Estimated by a model fitted to DFT

Compound  Functional  Remark  W_sep [J/m²]
Pm-3m TmAu(110) on Pmmn RuB2(110)  estimated r²SCAN+rVV10  -  3.2
L21 Co2FeAl(110) on a FeB-type zirconium monogermanide (110) substrate  estimated r²SCAN+rVV10  -  2.9
Ca(111) on YOF(0001) (rhombohedral oxyfluoride structure)  estimated r²SCAN+rVV10  this method failed a lab check: a work of adhesion's change between two substrates  0.5
Fm-3m BaTe(100) on P-3m1 MgI2(0001)  estimated r²SCAN+rVV10  -  0.2
trigonal SrMg2Sb2(0001) on a cubic cadmium sulfide (110) substrate  estimated r²SCAN+rVV10  -  0.8
hexagonal tantalum diboride (0001) on a cubic Nb3Pt(110) substrate  estimated r²SCAN+rVV10  -  5.9
tetragonal titanium hydride (101) on a L10 NbIr(100) substrate  estimated r²SCAN+rVV10  -  3.8
tetragonal titanium diantimonide (112) on an orthorhombic chromium monoboride (021) substrate  estimated r²SCAN+rVV10  -  3.9
monoclinic tantalum trisulfide (10-1) on a rhombohedral cadmium chloride (0001) substrate  estimated r²SCAN+rVV10  this method failed a lab check: work of separation  0.2
cubic LaNi2(100) on a hexagonal YCu5(10-10) substrate  estimated r²SCAN+rVV10  -  2.7
P63/mmc PtSn(10-10) on Pa-3 CuS2(100)  estimated r²SCAN+rVV10  -  0.8
I41/a SrZnF4(001) on I-4 Cu2ZnSnS4(001)  estimated r²SCAN+rVV10  -  0.8